| Crystal | Method | Remark | Result |
|---|---|---|---|
| CdZnTe2(001) [P-4m2] [zincblende (100)] with a KTaO3(110) [Pm-3m] overlayer, fit 2 | ML-r2SCAN+rVV10 with HSE06 band edges | - | barrier height for holes going from KTaO3 to CdZnTe2 -3.21 eV |
| CaO2H2(0001) [P-3m1] with a Sc2Se3(001) [Fddd] overlayer | ML-r2SCAN+rVV10 with HSE06 band edges | - | barrier height for holes going from Sc2Se3 to CaO2H2 3.04 eV |
| P4/mmm Ca3BN3(110) on I41/a ZrGeO4(001) | ML-r2SCAN+rVV10 with HSE06 band edges | - | barrier height for holes going from Ca3BN3 to ZrGeO4 4.05 eV |
| ScAlN2(100) [Pmc2_1] [wurtzite (11-20)] with a ScAl3C3(0001) [P6_3/mmc] overlayer | ML-r2SCAN+rVV10 with HSE06 band edges | - | barrier height for holes going from ScAl3C3 to ScAlN2 2.31 eV |
| BaS(100) [Fm-3m] with a BeF2(10-10) [P3_121] overlayer, fit 2 | ML-r2SCAN+rVV10 with HSE06 band edges | - | barrier height for holes going from BeF2 to BaS -5.37 eV |
| R-3m KNdTe2(0001) on I-42d SiO2(001) | ML-r2SCAN+rVV10 with HSE06 band edges | 4f levels left out | barrier height for holes going from KNdTe2 to SiO2 5.41 eV |
| Si(110) [Fd-3m] with a K3OI(110) [Pm-3m] overlayer | ML-r2SCAN+rVV10 with HSE06 band edges | - | barrier height for holes going from K3OI to Si -0.09 eV |
| Na3Sb(0001) [P6_3/mmc] with a MgCN2(01-12) [R-3m] overlayer | ML-r2SCAN+rVV10 with HSE06 band edges | - | barrier height for holes going from MgCN2 to Na3Sb -2.96 eV |
| P-62m SrP(10-10) on P63/mmc WSe2(0001) | ML-r2SCAN+rVV10 with HSE06 band edges | - | barrier height for holes going from SrP to WSe2 0.73 eV |
| SrTa4O11(11-20) [P6_322] with a MnSe(100) [Fm-3m] overlayer | ML-r2SCAN+rVV10 with HSE06 band edges | - | barrier height for holes going from MnSe to SrTa4O11 3.24 eV |
| P4mm PbTiO3(100) on I41/amd YPO4(110), fit 2 | ML-r2SCAN+rVV10 with HSE06 band edges | - | barrier height for holes going from PbTiO3 to YPO4 1.86 eV |
| WS2(0001) [P6_3/mmc] with a BaZnO2(10-10) [P3_121] overlayer | ML-r2SCAN+rVV10 with HSE06 band edges | - | barrier height for holes going from BaZnO2 to WS2 -0.51 eV |
| BiF3(010) [Pnma] with a RbNdS2(10-14) [R-3m] overlayer | ML-r2SCAN+rVV10 with HSE06 band edges | 4f levels left out | barrier height for holes going from RbNdS2 to BiF3 3.03 eV |
| P63/mmc BN(0001) on C2/c ZrMo2O8(001) | ML-r2SCAN+rVV10 with HSE06 band edges | - | barrier height for holes going from BN to ZrMo2O8 2.49 eV |
| R-3m RbLuS2(0001) on Fdd2 TiP2S6(110) | ML-r2SCAN+rVV10 with HSE06 band edges | - | barrier height for holes going from RbLuS2 to TiP2S6 1.66 eV |
| Pnma MoO3(100) on P3221 SiO2(10-10) | ML-r2SCAN+rVV10 with HSE06 band edges | - | barrier height for holes going from MoO3 to SiO2 0.20 eV |
| Cc Cu2GeS3(010) on Fm-3m Cs2GeF6(111) | ML-r2SCAN+rVV10 with HSE06 band edges | - | barrier height for holes going from Cu2GeS3 to Cs2GeF6 4.58 eV |
| Ba2SnO4(001) [I4/mmm] with a Cs2PaF7(001) [C2/c] overlayer | ML-r2SCAN+rVV10 with HSE06 band edges | - | barrier height for holes going from Cs2PaF7 to Ba2SnO4 -3.67 eV |
| Cu2O(110) [Pn-3m] with a Cu2CdSiTe4(110) [I-42m] overlayer, fit 2 | ML-r2SCAN+rVV10 with HSE06 band edges | - | barrier height for holes going from Cu2CdSiTe4 to Cu2O 0.28 eV |
| CuInSe2(110) [I-42d] with an YPtSb(110) [F-43m] overlayer | ML-r2SCAN+rVV10 with HSE06 band edges | - | barrier height for holes going from YPtSb to CuInSe2 0.97 eV |
| NaLuS2(10-14) [R-3m] with a MgBe2N2(0001) [P-3m1] overlayer | ML-r2SCAN+rVV10 with HSE06 band edges | - | barrier height for holes going from MgBe2N2 to NaLuS2 0.25 eV |
| NiTiO3(10-11) [R-3] with a ZrO2(111) [Fm-3m] overlayer | ML-r2SCAN+rVV10 with HSE06 band edges | - | barrier height for holes going from ZrO2 to NiTiO3 -0.41 eV |
| Sr3SiO5(101) [P4/ncc] with a MgTiO3(0001) [R-3] overlayer | ML-r2SCAN+rVV10 with HSE06 band edges | - | barrier height for holes going from MgTiO3 to Sr3SiO5 -1.43 eV |
| Sr2TiO4(001) [I4/mmm] with a ThCl4(001) [I4_1/amd] overlayer | ML-r2SCAN+rVV10 with HSE06 band edges | - | barrier height for holes going from ThCl4 to Sr2TiO4 -0.77 eV |